# Approximate values from a learned model for known or invented materials

When Ba2Ir6GaAs (R-3m) is calculated with ML-r²SCAN, the R at λ = 650 nm is 54.4 %. We ran ML-r²SCAN on BaZn9Sn7Pt7Rh8 (P-42m) and found that its R at λ = 650 nm is 55.9 %. We ran ML-r²SCAN on Zn6AuIn5 (R3m) and found that its R at λ = 650 nm is 83.1 %. We ran ML-r2SCAN+rVV10 on Nb₂In₂C (#194) and found that its R at λ = 650 nm is 52.6 %. When SrMnIrP₂ (#119) is calculated with ML-r²SCAN, the R at λ = 650 nm is 43.9 %. We ran ML-r²SCAN on Nb₁₉Ge₅ (#10) and found that its R at λ = 650 nm is 59.9 %. We ran ML-r²SCAN on Ta₂MoN₅ (#150) and found that its R at λ = 650 nm is 36.2 %. When Hf₆V₆GaAg₆Pt₃ (#166) is calculated with ML-r²SCAN, the R at λ = 650 nm is 56.7 %. We ran ML-r²SCAN on Y₂NiPd₃Fe₄ (#115) and found that its R at λ = 650 nm is 59.4 %. When NdGaIn (#189) is calculated with ML-r²SCAN, the R at λ = 650 nm is 58.1 %. We ran ML-r²SCAN on Au₆Ge₂Ga (#11) and found that its R at λ = 650 nm is 72.9 %. When LaRuGeO (#129) is calculated with ML-r²SCAN, the R at λ = 650 nm is 38.7 %. We ran ML-r²SCAN on ordered YSi₃.₅Ge₀.₅Ir₄Rh (#123) and found that its R at λ = 650 nm is 48.4 %. We ran ML-r²SCAN on Y2Cu3Al5 (P213) and found that its R at λ = 650 nm is 55.8 %. We ran ML-r²SCAN on BaAg6Ca2 (P4/mmm) and found that its R at λ = 650 nm is 73.3 %. When SrMg2LaGa4 (R-3m) is calculated with ML-r²SCAN, the R at λ = 650 nm is 59.3 %. We ran ML-r²SCAN on VMnRuPt (#47) and found that its R at λ = 650 nm is 60.8 %. When MnNiRhIn (#119) is calculated with ML-r²SCAN, the R at λ = 650 nm is 59.8 %. When Mo2PtPd (P4/mmm) is calculated with ML-r²SCAN, the R at λ = 650 nm is 65.9 %. When Ba₂Mg₂Au (#71) is calculated with ML-r²SCAN, the R at λ = 650 nm is 61.9 %. When La₂YPt₃Zn₄ (#132) is calculated with ML-r²SCAN, the R at λ = 650 nm is 59.4 %. We ran ML-r²SCAN on Y₄Al₉V₂ (#65) and found that its R at λ = 650 nm is 54.7 %. We ran ML-r²SCAN on IrNi₂ (#227) and found that its R at λ = 650 nm is 73.1 %. When AlAs₂O₆ (#189) is calculated with ML-r²SCAN, the R at λ = 650 nm is 8.6 %. When ThNi₂Sc₅ (#71) is calculated with ML-r²SCAN, the R at λ = 650 nm is 55.4 %. When MoPd3Cu2 (P4/mmm) is calculated with ML-r²SCAN, the R at λ = 650 nm is 64.6 %. When SrCoIn₄ (#51) is calculated with ML-r²SCAN, the R at λ = 650 nm is 61.4 %. When ScZr₃Co₈ (#160) is calculated with ML-r²SCAN, the R at λ = 650 nm is 62.0 %. When Ca3Ni4Ir7 (C2/m) is calculated with ML-r²SCAN, the R at λ = 650 nm is 65.5 %. We ran ML-r2SCAN+rVV10 on La₆As₂SiS₃ (#12) and found that its R at λ = 650 nm is 25.1 %. We ran ML-r²SCAN on Mg3Cu12N (P4/mmm) and found that its R at λ = 650 nm is 74.6 %. When Ti5Te6Se2 (C2/m) is calculated with ML-r²SCAN, the R at λ = 650 nm is 39.7 %.